Surrogate-model predictions

When a defect pair of an O vacancy and a Ge atom occupying a Ga lattice site (V_O–Ge_Ga) in IGZO (InGaZnO4) (P2/m, No. 10) (atomically ordered alloy) is calculated with ML-estimated HSE06 hybrid DFT, the binding energy (positive if they attract) (between neutral defects) is 0.27 eV.
When a defect pair of a Zn atom occupying a C lattice site and a Sc atom occupying a Si lattice site (Zn_C–Sc_Si) in 4H-silicon carbide is calculated with ML-predicted HSE06 hybrid DFT, the binding energy (positive if they attract) (Sc_Si(0) + Zn_C(+1) → Sc_Si–Zn_C(+1)) is 1.52 eV.
When Au on Si's site next to Zn on Si's site in diamond cubic Si (Fd-3m) is calculated with ML-HSE06 hybrid DFT, the binding energy (positive if they attract) (Au_Si(0) + Zn_Si(-2) → Au_Si–Zn_Si(-2)) is 1.12 eV.
When a defect pair of interstitial O and a La atom occupying a Hf lattice site (O_i–La_Hf) in monoclinic hafnium oxide is calculated with ML-predicted HSE06 hybrid DFT, the binding energy (positive if they attract) (La_Hf(-1) + O_i(0) → La_Hf–O_i(-1)) is 0.58 eV.
When a defect pair of a Ga vacancy and a Cu atom occupying a Ga lattice site (V_Ga–Cu_Ga) in wurtzite gallium nitride is calculated with surrogate HSE06 hybrid DFT, the binding energy (positive if they attract) (Cu_Ga(-1) + v_Ga(+1) → Cu_Ga–v_Ga(0)) is 1.41 eV.
When a defect pair of a Ge atom occupying an Al lattice site and a Cd atom occupying an Al lattice site (Ge_Al–Cd_Al) in alpha-alumina is calculated with ML-HSE06 hybrid DFT, the binding energy (positive if they attract) (Cd_Al(-1) + Ge_Al(-3) → Cd_Al–Ge_Al(-4)) is -0.81 eV.
When a defect pair of O in an interstitial position and a Ta atom occupying a Ga lattice site (O_i–Ta_Ga) in zinc blende gallium arsenide (F-43m, No. 216) is calculated with ML-predicted HSE06 hybrid DFT, the binding energy (positive if they attract) (between neutral defects) is 0.35 eV.
We ran ML-estimated HSE06 hybrid DFT on interstitial K next to interstitial Mn in rutile GeO2 (P42/mnm) and found that its binding energy (positive if they attract) (Fermi level at mid-gap) is -0.46 eV.
We ran ML-HSE06 hybrid DFT on a defect pair of a C atom occupying a N lattice site and a C atom occupying a N lattice site (C_N–C_N) in beta-silicon nitride and found that its binding energy (positive if they attract) (C_N(0) + C_N(0) → C_N–C_N(0)) is 0.83 eV.
When a defect pair of Co in an interstitial position and Co in an interstitial position (Co_i–Co_i) in magnesium oxide (MgO) (Fm-3m, No. 225) is calculated with ML-predicted HSE06 hybrid DFT, the binding energy (positive if they attract) (Co_i(+2) + Co_i(+2) → Co_i–Co_i(+4)) is -1.3 eV.
When a defect pair of a Lu atom occupying a Ga lattice site and a Fe atom occupying a Ga lattice site (Lu_Ga–Fe_Ga) in CuAu-I ordered In0.5Ga0.5As (atomically ordered alloy) is calculated with ML-estimated HSE06 hybrid DFT, the binding energy (positive if they attract) (Fe_Ga(-1) + Lu_Ga(0) → Fe_Ga–Lu_Ga(-1)) is 0.04 eV.